Surrogate-model predictions

## rock-salt MgO, single N atom replacing O next to one Li atom in place of a host Mg atom
ML-predicted HSE06 results
remark: shallow levels aren't counted
ε(-1/-2) referenced to the valence band edge: 3.29 eV

## m-HfO2, extra, interstitial Co atom beside Sc replacing a Hf atom
estimated HSE06 results
remark: shallow levels aren't counted
transition level above valence band (+1/0): 3.1 eV

## 4H-SiC (P63mc), In_Si substitutional defect and the F interstitial side by side
ML-predicted HSE06 results
remark: shallow levels aren't counted
E(0/-2) − E_VBM: 1.39 eV

## monoclinic ZrO2, substitutional B on the Zr site with Ta substituting for Zr as its nearest neighbour
estimated HSE06 results
remark: shallow levels aren't counted
ε(-1/-2) referenced to the valence band edge: 4.92 eV